Estimates, from a fitted model

# ML-estimated band gap [eV]; ML-estimated thermal conductivity λ [W/(m K)]; ML-estimated Vickers hardness [HV]
CsI2 is 2.55 0.57 37.7
Cr4Pr3O16F is 2.45 1.94 449
Na2MnO3I2 is 2.57 1.52 178
Sr3AsN is 1.21 1.92 384
Sn2RbCl5 is 3.95 0.57 46.1
PdSnSe4 is 0.79 4.20 162
SnCl4 is 4.64 1.25 57
Ho2MnCuO6 is 1.44 2.37 1176
Cu1.95Ag0.05ZnSnS4 is 1.49 3.53 315
KLaSe1.6S0.4 is 3.15 2.09 155
Cs2Cd0.28Hg5.72S7 is 1.65 0.469 86
Rb2SiAu is 1.21 1.00 106
LaTeF is 1.76 2.52 344
MgPdI4O12 is 1.93 1.74 340
BiCsTe2 is 0.54 0.57 80
AuBi2HoO6 is 1.83 1.29 530
Cu2BeGeSe4 is 1.62 3.46 405
ZnW0.81Mo0.19O4 is 3.40 2.36 618
K3TeNb2S11 is 1.98 0.95 142
Gd2Nd2GeO8 is 5.07 1.91 781
MgK6O4 is 3.21 1.82 198
Rb0.1K0.9Cl is 8.24 3.25 11.1
PdAlLu3KF15 is 3.78 1.56 488
tetragonal Ge0.84Sn0.16O2 (P42/mnm) is 4.36 29.4 1710